| crystal | symmetry | case | theory | remark | result |
|---|---|---|---|---|---|
| K₂La₃O₁₂Rb₄ | I4₁/a, no. 88 | - | ML-HSE06 hybrid DFT | - | estimated band gap 0.4 eV |
| non-crystalline (SnO₂)₀.₅₈₄(In₂O₃)₀.₁₉₅(Ga₂O₃)₀.₁₀₄(ZnO)₀.₁₁₇ | - | - | ML-r2SCAN meta-GGA | a learned potential made the glass | DC dielectric constant 15 |
| KPt₆S₈ | R3̄, no. 148 | - | ML-HSE06 hybrid DFT | - | estimated band gap 0.0 eV |
| As₂O₅ | P2₁/c, no. 14 | - | ML-r2SCANh | without LO-TO splitting | highest Γ-point phonon frequency 1007 cm-1 |
| double perovskite Ba₂InO₆Sb | - | Sn incorporated on the Sb sublattice | ML-HSE06 hybrid DFT | further charges may be stable | trap level Et − Ev (0/-) 0.5 eV |
| Ge₀.₂₈₁₂₅Si₀.₇₁₈₇₅/Ge interface, strained to GaAs (110) | - | - | ML-HSE06 + spin-orbit coupling | this method failed a lab check | band offset CBM(Ge) − CBM(Si₀.₇₁₈₇₅Ge₀.₂₈₁₂₅) 0.3 eV |
| Ca₇CdO₁₆ | P1, no. 1 | - | ML-r2SCAN meta-GGA | - | electron effective mass 2.7 m0 |
| Bi₃O₁₃Sb₂ScSi | Fd3̄, no. 203 | - | ML-r2SCAN meta-GGA | - | static relative permittivity 36 |
| amorphous Ti72Y28 oxide | - | - | ML-r2SCAN+rVV10 | a learned potential made the glass | density (d) 4.4 g/cm^3 |
| Zr5Al3Sb | P63/mcm | - | ML-r2SCAN meta-GGA | - | room-temperature resistivity 93 uOhm cm |
| CuHgSe₂ | P2₁/c, no. 14 | - | ML-r2SCAN meta-GGA | - | rigidity modulus 14 GPa |
| Ba₁₂Cs₃Li₄O₅Sb₉ | Cmmm, no. 65 | - | ML-r2SCAN meta-GGA | - | E_form -1.6 eV atom⁻¹ |
| Pr4Y11S22 | C2/m | - | ML-r2SCAN meta-GGA | - | E_form -2.4 eV atom⁻¹ |
| Ta3NbMn4Ir8P8 | R3m | - | ML-r2SCAN meta-GGA | - | E_form -0.7 eV atom⁻¹ |
| Ba₄EuO₁₂Pd₃ | C2/m, no. 12 | - | ML-r2SCAN meta-GGA | - | estimated band gap 0.0 eV |
| Li3Pm3TlCSbN | P4mm | (100) surface | ML-r2SCAN meta-GGA | - | surface energy γ 0.9 J/m^2 |